Calculated results with some random noise added

Task: estimate the approximate HSE06 result for C at a site normally held by Si and the Al-on-Si substitution side by side in β-Si3N4 [P63/m] (remark: C_Si(-4) can rearrange into a lower defect; some electrons of C_Si(-4) may be the host's own; C_Si(-4) may not be converged).
Answer: binding energy for E_F pinned at the conduction band's bottom -1.67 eV

Task: estimate the approximate HSE06 result for Ti in place of one Hf atom next to Y on the Hf site in monoclinic HfO2 (remark: the host may rearrange around Ti_Hf–Y_Hf(+1)).
Answer: association energy for Ti_Hf(+1) + Y_Hf(0) → Ti_Hf–Y_Hf(+1) 0.1 eV

Q: What does approximate HSE06 give for C on O's site next to Cl on O's site in alpha-Al2O3 [R-3c]?
A: The location of ε(+1/0) above the valence band edge is 3.36 eV.

Task: estimate the approximate HSE06 result for a nearest-neighbor pair of a H interstitial and Zn replacing a Ga atom in zinc-blende GaP.
Answer: 0/-2 ionization level above the VBM 1.99 eV

Task: estimate the approximate HSE06 result for O replacing a C atom beside N on the C site in 4H-SiC [P63mc].
Answer: binding energy (attraction positive) for N_C(+1) + O_C(0) → N_C–O_C(+1) 0.52 eV

Task: estimate the approximate r2SCAN result for Cl_int, q = -1 in BN (zinc-blende) (remark: The final single points moved r2SCAN's barrier by +0.13 eV, so it depends on the k-points, or on which electronic state a run finds; At the highest saddle the closed shell isn't the lowest electronic state; If the spin changes on the way, to 2 unpaired electrons, the barrier in r2SCAN in the smaller cell could be as low as 2.69 eV).
Answer: migration barrier (in all three dimensions) 3.01 eV

Q: What does approximate r2SCAN give for He_int, q = 0 in BeO (wurtzite)?
A: The migration enthalpy (along [0 0 1]) is 1.24 eV.

Q: What does approximate HSE06 give for the first-neighbour pair formed by Mg on the Ga sublattice and the Cu-on-Ga substitution in ZB GaAs?
A: The -2/-3 level relative to the VBM is 0.77 eV.

Task: estimate the approximate HSE06 result for Ca replacing a Ga atom paired with substitutional F on the O sublattice in β-Ga2O3.
Answer: binding energy (positive if they attract) (Ca_Ga(-1) + F_O(+1) → Ca_Ga–F_O(0)) 0.69 eV

Q: What does approximate HSE06 give for C on O's site next to La on Zr's site in HfZrO4 [Pc] (an ordered alloy)?
A: The neutral binding energy is 3.31 eV.

Task: estimate the approximate HSE06 result for the S_N-Y_Al pair in wurtzite AlN [P63mc] (remark: at or just beyond a band edge in HSE06).
Answer: position of the 0/-1 level above the VBM 5.28 eV

Q: What does approximate HSE06 give for a single C atom replacing Si paired with an interstitial H atom at nearest-neighbour distance in α-quartz SiO2?
A: The +1/-1 thermodynamic level (from VBM) is 5.63 eV.